At room temperature, SrZn(GeO3)2 (C2/c) has an ML-estimated bulk modulus K of 90 GPa.
// RbSrF3: ML-estimated highest phonon frequency is 320 cm⁻¹
Yb2BiS2 has an ML-estimated Debye characteristic temperature that is 210 K.
# ML-estimated band gap of CrHg3SbF9: 2.73 eV
Slide 4: AgLiHgSiSe4 at a glance
ML-estimated fundamental gap: 1.9 electron volts
The ML-estimated high-frequency dielectric constant exhibited by PbBr4 is 5.8.
cesium dibromoiodide (space group R-3m)'s ML-estimated a-axis lattice constant is 5.74 Å.
Under ambient conditions, Cs2FeCl4 [Pna21] has an ML-estimated volume per atom of 30.6 Å³.